ML-r²SCAN gives KCdSb [#14] (remark: without LO-TO splitting) a highest-frequency Γ mode without LO–TO splitting of 168 1/cm.
ML-r2SCAN+rVV10 gives a film of XeIF7(110) on TaN(11-20) [P-62m] (remark: this method failed a lab check) an interface separation energy of 0.66 J/m2.
ML-r2SCAN+U predicts that Tc3O8 [#55] (remark: without LO-TO splitting) has a highest-frequency Γ mode without LO–TO splitting of 852 1/cm.
ML-r2SCAN+rVV10 predicts that Ca2PdSe4 [Cmmm] has a r2SCAN-BTE orientationally averaged lattice thermal conductivity at 300 K in the isotopically pure limit of 6.3 W/m-K.
ML-r2SCAN+rVV10 gives Cs3AcSb2O6 [#164] a r2SCAN-BTE orientationally averaged lattice thermal conductivity at 300 K in the isotopically pure limit of 1.78 W/m-K.
ML-r²SCAN gives a HfPd3/CdS(10-10) Schottky contact an interfacial energy σ of 0.97 J/m2.
ML-HSE predicts that O on the Ge site (O_Ge) in germanium oxide [#142] (remark: further charges may be stable) has a (0/-) defect level above the top of the valence band of 2.79 eV.
ML-r2SCAN+rVV10 and HSE06 gives Tl4V2Si2PdF24 [P-42m] an εs of 9.0.
ML-r2SCAN+rVV10 predicts that La4Sb2TePt [#74] has a formation energy from the elements of -1.51 eV/atom.
an ML model of a dielectric-dependent hybrid + SOC predicts that the β-AlGaO3/β-Al0.5In0.25Ga1.25O3 interface, (−201) orientation, at the in-plane lattice constant of β-Al1.5In0.5O3 (remark: this method failed a lab check) has a CBO (β-Al0.5In0.25Ga1.25O3 − β-AlGaO3) of -0.52 eV.
ML-r2SCAN+rVV10 predicts that the (101) surface of Ag2Ga2Se3S [C2] has an ionisation energy of 5.88 eV.
an ML model of a dielectric-dependent hybrid + SOC gives the β-AlIn0.25Ga0.75O3/β-Al0.5In0.5GaO3 interface, (010) orientation, at the in-plane lattice constant of β-Ga2O3 (remark: this method failed a lab check) a VBO (β-AlIn0.25Ga0.75O3 − β-Al0.5In0.5GaO3) of -0.29 eV.
ML-r²SCAN predicts that Na8Si4Se9S3 [#2] has an incompressibility of 22.5 GPa.
ML-r²SCAN predicts that YIrSn [#189] has a formation energy from the elements of -0.92 eV/atom.
ML-PBEsol + SOC predicts that HfPt2W [#67] has an intrinsic resistivity at 300 K of 18.4 uOhm cm.
ML-r2SCAN+rVV10 gives a film of V(110) on anti-anatase-structured Mo2N(001) (remark: this method failed a lab check) a work of interfacial separation per unit area of 4.90 J/m2.